Machine-learning estimates for materials that may not exist.

CaSbF5 in C2/c by ML-r²SCAN shifted to the HSE06 gap -> threshold energy for direct absorption of 1 per micrometer 6.2 eV
monoclinic AlN2H6PO4 in P21/c, monoclinic by ML-r²SCAN+U shifted to the HSE06 gap -> threshold energy for direct absorption of 1 per micrometer 8.0 eV
rhombohedral Ti2MnBeO6 in R3, rhombohedral by ML-r²SCAN+U shifted to the HSE06 gap -> threshold energy for direct absorption of 1 per micrometer 3.3 eV
rhombohedral Ba8Sb3NCl4 in R-3m, rhombohedral by ML-r²SCAN+rVV10 shifted to the HSE06 gap -> threshold energy for direct absorption of 1 per micrometer 1.4 eV
tetragonal Ti4Mn2CeO12 in P4/nbm, tetragonal by ML-r²SCAN+U shifted to the HSE06 gap -> threshold energy for direct absorption of 1 per micrometer 2.0 eV
orthorhombic BiCu2Cd2Na3O7 in Cmcm, orthorhombic by ML-r²SCAN shifted to the HSE06 gap -> threshold energy for direct absorption of 1 per micrometer 3.0 eV
tetragonal BiYOSe2 in P4/nmm, tetragonal by ML-r²SCAN shifted to the HSE06 gap + spin-orbit coupling -> threshold energy for direct absorption of 1 per micrometer 0.5 eV
triclinic ThGa2Ra3O9 in P-1, triclinic by ML-r²SCAN+U shifted to the HSE06 gap -> threshold energy for direct absorption of 1 per micrometer 2.7 eV
orthorhombic NbSr2Li3N4 in Pnnm, orthorhombic by ML-r²SCAN shifted to the HSE06 gap -> threshold energy for direct absorption of 1 per micrometer 3.6 eV
rhombohedral Ga3In14Pd2O8F15 in R-3, rhombohedral by ML-r²SCAN shifted to the HSE06 gap -> threshold energy for direct absorption of 1 per micrometer 2.9 eV
RaPb(BO3)2 in R-3 by ML-r²SCAN shifted to the HSE06 gap -> threshold energy for direct absorption of 1 per micrometer 3.9 eV
triclinic C18H28LaN6O2S2 in P-1, triclinic by ML-r²SCAN+rVV10 shifted to the HSE06 gap -> threshold energy for direct absorption of 1 per micrometer 3.9 eV